Surrogate-model predictions for real and hypothetical materials (not calculations)

compound	theory	remark	electron barrier from the first layer into the second [eV]
Cd<sub>0.8125</sub>Zn<sub>0.1875</sub>Se/In<sub>0.625</sub>Ga<sub>0.375</sub>As<sub>0.1875</sub>P<sub>0.8125</sub>, strained to GaSb (001)	ML-HSE06 + SOC	this method failed a lab check	0.05